Surrogate-model predictions

{"compound": "orthorhombic BaTiO3 (010) grown on HfGeTe4 (010)", "method": "ML-predicted r2SCAN+rVV10", "work of interfacial separation [J/m²]": 0.34}
{"compound": "fcc Co (111) grown on CaHI (001)", "method": "ML-predicted r2SCAN+rVV10", "remark": "this method failed a lab check: work of separation", "work of interfacial separation [J/m²]": 0.33}
{"compound": "NiSb (10-10) grown on TlInSe2 (211)", "method": "ML-predicted r2SCAN+rVV10", "remark": "this method failed a lab check: work of separation", "work of interfacial separation [J/m²]": 0.6}
{"compound": "Fm-3m Pt(110) on Fm-3m SrS(100)", "method": "ML-predicted r2SCAN+rVV10", "remark": "this method failed a lab check: work of separation", "work of interfacial separation [J/m²]": 1.66}
{"compound": "P-31m Ta2N(0001) on P63/mmc Ti2AlN(0001)", "method": "ML-predicted r2SCAN+rVV10", "work of interfacial separation [J/m²]": 6.83}
{"compound": "BaMoO4 (001) grown on HgF2 (100)", "method": "ML-predicted r2SCAN+rVV10", "work of interfacial separation [J/m²]": 1.23}
{"compound": "Y2C (0001) grown on ZnSiO3 (110)", "method": "ML-predicted r2SCAN+rVV10", "remark": "this method failed a lab check: work of separation", "work of interfacial separation [J/m²]": 2.71}
{"compound": "NbGa3 (101) grown on InSb (110)", "method": "ML-predicted r2SCAN+rVV10", "remark": "this method failed a lab check: work of separation", "work of interfacial separation [J/m²]": 1.42}